Machine-learning estimates, not calculations

θ-Al2O3 (space group C2/m), Si on Al's site next to Zr on Al's site by estimated HSE (remark: shallow levels aren't counted) -> transition level above valence band (+2/+1) 4.78 eV
hafnon (hafnium silicate), gallium–aluminum defect pair (Ga_Hf–Al_Hf) by estimated HSE (remark: shallow levels aren't counted) -> transition level above valence band (0/-1) 1.2 eV
monoclinic HfO2 (space group P21/c), S on O's site next to Y on Hf's site by estimated HSE (remark: shallow levels aren't counted) -> transition level above valence band (+5/+3) 1.23 eV
wurtzite gallium nitride (space group #186), antimony–lanthanum defect pair (Sb_Ga–La_Ga) by estimated HSE (remark: shallow levels aren't counted) -> transition level above valence band (+2/+1) 3.2 eV
wurtzite ZnO (space group P63mc), In on Zn's site next to interstitial Cu by ML-estimated HSE (remark: shallow levels aren't counted) -> transition level above valence band (+2/0) 2.52 eV
beta-Si3N4 (space group P63/m), Lu on Si's site next to Mg on Si's site by ML-predicted HSE (remark: shallow levels aren't counted) -> transition level above valence band (-1/-2) 1.52 eV
ceria (CeO₂) (space group #225), sodium–phosphorus defect pair (Naᵢ–P_O) by surrogate HSE (remark: shallow levels aren't counted) -> transition level above valence band (+6/+4) 1.66 eV
4H-silicon carbide (space group #186), beryllium–silver defect pair (Be_Si–Ag_C) by ML-estimated HSE (remark: shallow levels aren't counted) -> transition level above valence band (+1/0) 0.63 eV
bixbyite yttrium oxide, vacancy–molybdenum defect pair (Vac_Y–Mo_Y) by estimated HSE (remark: shallow levels aren't counted) -> transition level above valence band (-1/-2) 3.44 eV
ZrSiO₄ (zirconium silicate) (space group #141), lithium–nitrogen defect pair (Liᵢ–N_O) by ML-estimated HSE (remark: shallow levels aren't counted) -> transition level above valence band (+1/0) 1.92 eV
zinc-blende AlAs (space group F-43m), interstitial Be next to interstitial K by ML-predicted HSE (remark: shallow levels aren't counted) -> transition level above valence band (+3/+1) 0.69 eV
HfZrO₄ (HZO) (space group #7), strontium–boron defect pair (Sr_Hf–B_Hf), long-range-ordered alloy by estimated HSE (remark: shallow levels aren't counted) -> transition level above valence band (-1/-3) 1.88 eV
β-gallium oxide, fluorine–barium defect pair (F_O–Ba_Ga) by ML-predicted HSE (remark: shallow levels aren't counted) -> transition level above valence band (+2/+1) 0.62 eV
wurtzite aluminum nitride, titanium–arsenic defect pair (Ti_Al–As_N) by ML-predicted HSE (remark: shallow levels aren't counted) -> transition level above valence band (+3/+2) 0.22 eV
silicon-I, defect pair of an interstitial vanadium atom and substitutional palladium by ML-estimated HSE (remark: shallow levels aren't counted) -> transition level above valence band (0/-1) 0.93 eV
alpha-SnO (space group P4/nmm), Ga on Sn's site next to interstitial Mn by ML-HSE (remark: shallow levels aren't counted) -> transition level above valence band (+2/+1) 0.39 eV
cubic diamond (carbon), fluorine–fluorine defect pair (F_C–F_C) by surrogate HSE (remark: shallow levels aren't counted) -> transition level above valence band (+1/0) 2.29 eV
ZB indium phosphide, niobium–lanthanum defect pair (Nb_In–La_In) by estimated HSE (remark: shallow levels aren't counted) -> transition level above valence band (+1/0) 1.02 eV
zinc-blende SiGe (space group #216), sulfur–gallium defect pair (S_Ge–Ga_Si), long-range-ordered alloy by estimated HSE (remark: shallow levels aren't counted) -> transition level above valence band (+1/0) 0.98 eV
molybdenite (molybdenum disulfide) (space group #194), cobalt–tin defect pair (Coᵢ–Sn_Mo) by ML-HSE (remark: shallow levels aren't counted) -> transition level above valence band (0/-1) 0.22 eV
periclase (magnesium oxide), chlorine–carbon defect pair (Cl_O–C_O) by ML-predicted HSE (remark: shallow levels aren't counted) -> transition level above valence band (+5/+4) 1.24 eV
zinc-blende boron arsenide, yttrium–beryllium defect pair (Y_B–Be_B) by ML-estimated HSE (remark: shallow levels aren't counted) -> transition level above valence band (0/-1) 0.27 eV
quartz (silica) (space group #154), fluorine–silver defect pair (Fᵢ–Ag_Si) by surrogate HSE (remark: shallow levels aren't counted) -> transition level above valence band (0/-1) 1.89 eV
rhombohedral lanthanum aluminate (space group #167), indium–carbon defect pair (In_La–C_O) by surrogate HSE (remark: shallow levels aren't counted) -> transition level above valence band (-1/-2) 3.44 eV